HfRh3 on AlSb(110) was studied in ML-r2SCAN, where its specific interfacial energy equals 0.10 J/m2.
the In<sub>2</sub>AsP (110)/MgAg interface was studied in ML-r2SCAN, where its specific interfacial energy equals 0.27 J/m2.
the Ga<sub>2</sub>AsP (001)/V<sub>3</sub>Sn interface was studied in ML-r2SCAN, where its specific interfacial energy equals 0.44 J/m2.
the Si (001)/ScIr interface, with Zr segregation was studied in ML-r2SCAN, where its specific interfacial energy equals 0.36 J/m2.
Within ML-r2SCAN, the β-Ga<sub>2</sub>O<sub>3</sub> (-201)/LaSi interface is found to have a specific interfacial energy of -4.31 J/m2.
the AlN (0001)/TiB<sub>2</sub> interface was studied in ML-r2SCAN, where its specific interfacial energy equals 2.52 J/m2.
TiGa3 on AlN(0001) was studied in ML-r2SCAN, where its specific interfacial energy equals 1.79 J/m2.
Within ML-r2SCAN, the ZnO (0001)/NbIr<sub>3</sub> interface is found to have a specific interfacial energy of 1.30 J/m2.
Within ML-r2SCAN, ScAg on 3C-SiC(001) is found to have a specific interfacial energy of 1.19 J/m2.
Within ML-r2SCAN, the diamond (111)/CaGe<sub>2</sub> interface is found to have a specific interfacial energy of 3.00 J/m2.
IrSn2 on AlSb(001) was studied in ML-r2SCAN, where its specific interfacial energy equals 0.64 J/m2.
Within ML-r2SCAN, the BeTe (001)/Zr<sub>2</sub>Ni interface is found to have a specific interfacial energy of 0.12 J/m2.